Calculated results with some random noise added

Within approximate HSE06, interstitial H and the Si_As substitutional defect on neighbouring sites in zinc-blende GaAs (F-43m) is found to have a neutral complex dissociation energy of 2.27 eV. The Mo_W-H_i complex in bulk 2H-WSe2 was studied in approximate HSE06, where its binding energy (positive if they attract) (between neutral defects) equals 0.47 eV. A nearest-neighbor pair of an O interstitial and a H_i interstitial in corundum (Al2O3) was studied in approximate HSE06 (remark: the host may rearrange around H_i–O_i(-3)), where its binding energy (positive if they attract) (H_i(-1) + O_i(-2) → H_i–O_i(-3)) equals -0.24 eV. The As_Si-V_Ge pair in SiGe, ordered as zinc blende (the real alloy is random) was studied in approximate HSE06 (remark: As_Si–v_Ge(0) can rearrange into a lower defect; v_Ge(-1) can rearrange into a lower defect), where its energy released by the reaction As_Si(+1) + v_Ge(-1) → As_Si–v_Ge(0) equals 1.34 eV. One O atom in place of a host N atom and P substituting for Si on neighbouring sites in β-Si3N4 was studied in approximate HSE06 (remark: some electrons of O_N–P_Si(-4) may be the host's own; O_N–P_Si(-4) may not be converged; the host may rearrange around O_N(-1); some electrons of P_Si(-3) may be the host's own), where its energy gain upon O_N(-1) + P_Si(-3) → O_N–P_Si(-4) equals 1.22 eV. A complex of substitutional N on the B sublattice and a H atom at an interstitial site in bulk hexagonal BN was studied in approximate HSE06 (remark: the host may rearrange around N_B(-1)), where its pair binding energy (N_B(-1) + H_i(-1) → N_B–H_i(-2)) equals 2.24 eV. The Ge_Al-H_i complex in wurtzite AlN was studied in approximate HSE06, where its defect-pair binding energy for Ge_Al(+1) + H_i(+1) → Ge_Al–H_i(+2) equals -0.4 eV. Within approximate HSE06, Si substituting for La immediately neighbouring N occupying one O site in A-La2O3 is found to have an equilibrium binding energy at mid-gap of 0.63 eV.